Approximate values from a learned model for possibly hypothetical materials

With ML-DFT-r2SCAN, we obtain for rhombohedral Zr₄Cu₄S₉ (R-3m, rhombohedral) a ρ·λ of 33 ×10⁻¹⁶ Ω m².